{"compound": "C16H14N4OS", "space_group": "No. 2", "method": "ML-r2SCAN+rVV10", "effective hole mass [m_0]": 10}
{"compound": "TaP2NF12", "space_group": "C2/c", "method": "ML-r2SCAN+rVV10", "effective hole mass [m_0]": 31}
{"compound": "C4H16Zn2N2S7Sb2", "space_group": "No. 15", "method": "ML-r2SCAN+rVV10", "effective hole mass [m_0]": 5}
{"compound": "HfSiIClF6", "space_group": "No. 12", "method": "ML-r²SCAN", "effective hole mass [m_0]": 4}
{"compound": "AgAl2O2(AsO4)", "space_group": "No. 14", "method": "ML-r²SCAN", "effective hole mass [m_0]": 10}
{"compound": "Rb14Fe4O13", "space_group": "No. 14", "method": "ML-r2SCAN+U", "effective hole mass [m_0]": 34}
{"compound": "Ag3InCl2F6", "space_group": "No. 2", "method": "ML-r2SCAN+U", "effective hole mass [m_0]": 4}
{"compound": "NaMnFeO4", "space_group": "No. 2", "method": "ML-r2SCAN+U", "effective hole mass [m_0]": 4}
{"compound": "Na3Ag3HgCl8", "space_group": "No. 166", "method": "ML-r²SCAN", "effective hole mass [m_0]": 3.1}
{"compound": "GdScTeO6", "space_group": "P321", "method": "ML-r²SCAN", "effective hole mass [m_0]": 9}
{"compound": "Pa2Sn4O9", "space_group": "P1", "method": "ML-r²SCAN", "effective hole mass [m_0]": 1.6}
{"compound": "Na2TiSi3O9", "space_group": "No. 176", "method": "ML-r2SCAN+rVV10, averaged at 300 K", "avg. m_h* [m_0]": 4}